Estimates, from a fitted model

In HfSiC, ML-estimated elastic modulus is 303 GPa.